A fitted model's guesses for materials that may not exist:

Calculations on KNaZn2Si4O10F2 (space group C2/m) (at 300 K) with ML-DFT-r2SCAN yield a median MFP of heat-carrying phonons of 6.7 nm.
With ML-r2SCAN+rVV10, we obtain for MoN(10-10) (P63mc) on top of YOF(0001) (R-3m) an interfacial dipole energy of 1.09 eV.